Estimated by a model fitted to DFT

formula  functional  remark  result
I4/mcm W₂B(211)/Pm-3m Pd₃Sn(100)  estimated r²SCAN+rVV10  -  ideal work of separation (W_sep) 4.33 J m⁻²
Fm-3m Ir(111) on Fm-3m LaS(100)  estimated r²SCAN+rVV10  -  ideal work of separation (W_sep) 2.83 J m⁻²
Pb(111)–LaGaO₃(010) interface  estimated r²SCAN+rVV10  this method failed a lab check: a work of adhesion's change between two substrates  separation work 1.25 J m⁻²
Cmc2₁ WP₂(010)/I4/m CsAgO(100)  estimated r²SCAN+rVV10  this method failed a lab check: work of separation  ideal work of separation (W_sep) 1.03 J m⁻²
P6₃/mmc PtSb(10-10)/P4/mbm V₃B₂(201)  estimated r²SCAN+rVV10  -  ideal work of separation (W_sep) 2.93 J m⁻²
Sn(100)–O-ended PtCoO₂(01−11) interface  estimated r²SCAN+rVV10  this method has passed no lab check, and failed one on pairs that react  separation work 1.89 J m⁻²
Immm Na2PtO2(011) on Cmc21 Si2N2O(110)  estimated r²SCAN+rVV10  -  ideal work of separation (W_sep) 1.78 J m⁻²
Cmmm Nb₅B₆(010)/P-3m1 HfSe₂(0001)  estimated r²SCAN+rVV10  this method failed a lab check: work of separation  ideal work of separation (W_sep) 1.79 J m⁻²
I-43d Cu₁₅Si₄(100)/Fm-3m SrTe(100)  estimated r²SCAN+rVV10  this method failed a lab check: work of separation  ideal work of separation (W_sep) 1.01 J m⁻²
Fm-3m YB₁₂(111)/P6₃/mmc WB₂(0001)  estimated r²SCAN+rVV10  -  ideal work of separation (W_sep) 8.62 J m⁻²
Pm-3m Sc3InN(110) on Im-3m Nb(100)  estimated r²SCAN+rVV10  -  ideal work of separation (W_sep) 2.39 J m⁻²
P6/mmm YSi₂(10-11)/Fm-3m Pt(110)  estimated r²SCAN+rVV10  -  ideal work of separation (W_sep) 4.56 J m⁻²
P42/mnm RuO2(101) on P63/mmc AuSn(0001)  estimated r²SCAN+rVV10  -  ideal work of separation (W_sep) 1.41 J m⁻²
P4/nmm SmSF(001)/F-43m GaAs(100)  estimated r²SCAN+rVV10  -  ideal work of separation (W_sep) 0.85 J m⁻²
P4/mmm CoPt(101) on P4/mmm K2PtCl4(201)  estimated r²SCAN+rVV10  this method failed a lab check: work of separation  ideal work of separation (W_sep) 0.46 J m⁻²
Fm-3m Co₂MnGa(110)/F-43m ThNiSn(110)  estimated r²SCAN+rVV10  this method failed a lab check: work of separation  ideal work of separation (W_sep) 2.92 J m⁻²
P-3m1 TiSe₂(0001)/F-43m TmNiSb(110)  estimated r²SCAN+rVV10  this method failed a lab check: work of separation  ideal work of separation (W_sep) 1.29 J m⁻²
P6₄22 TaSi₂(0001)/F-43m AlAs(111)A  estimated r²SCAN+rVV10  this method failed a lab check: work of separation  ideal work of separation (W_sep) 1.64 J m⁻²
P4/mmm TiAl(101)/Im-3m Fe(110)  estimated r²SCAN+rVV10  -  ideal work of separation (W_sep) 4.55 J m⁻²
Pm-3m HoRh(110)/Pm-3n V₃Sb(110)  estimated r²SCAN+rVV10  -  ideal work of separation (W_sep) 3.99 J m⁻²
Pm-3m YbPd(110)/F-43m GaSb(100)  estimated r²SCAN+rVV10  this method failed a lab check: work of separation  ideal work of separation (W_sep) 1.77 J m⁻²
Fm-3m HfO₂(110)/P-4m2 Ga₂AsP(100) [zincblende (110)]  estimated r²SCAN+rVV10  -  ideal work of separation (W_sep) 1.05 J m⁻²
P6₃/mmc PtSn(10-11)/Pm-3m CsBr(110)  estimated r²SCAN+rVV10  this method failed a lab check: work of separation  ideal work of separation (W_sep) 0.59 J m⁻²
Fm-3m Au(111)/Fm-3m SnTe(111)  estimated r²SCAN+rVV10  this method failed a lab check: work of separation  ideal work of separation (W_sep) 0.91 J m⁻²
P4₁2₁2 Ti₅Si₄(001)/Pm-3m ScRh₃(110)  estimated r²SCAN+rVV10  -  ideal work of separation (W_sep) 5.13 J m⁻²
Cmcm ZrTe5(010) on Pm-3m MgPd(111)  estimated r²SCAN+rVV10  -  ideal work of separation (W_sep) 1.19 J m⁻²
Fm-3m K₂O(111)/R3m KBrO₃(11-20)  estimated r²SCAN+rVV10  -  ideal work of separation (W_sep) 0.45 J m⁻²
Fm-3m YSe(100) on R-3m Pt2Te3(0001)  estimated r²SCAN+rVV10  -  ideal work of separation (W_sep) 0.93 J m⁻²
Im-3m Nb(110)/Pm-3m Rb₃AuO(110)  estimated r²SCAN+rVV10  this method failed a lab check: work of separation  ideal work of separation (W_sep) 0.32 J m⁻²
P63/mcm Zr5Si3(0001) on R-3m RbLuSe2(0001)  estimated r²SCAN+rVV10  this method failed a lab check: work of separation  ideal work of separation (W_sep) 0.81 J m⁻²
P63/mmc Os(0001) on I4/mmm Th2N2Te(103)  estimated r²SCAN+rVV10  this method failed a lab check: work of separation  ideal work of separation (W_sep) 2.08 J m⁻²
I4/mcm TiSb₂(112)/R-3m B₁₃C₂(0001)  estimated r²SCAN+rVV10  -  ideal work of separation (W_sep) 2.68 J m⁻²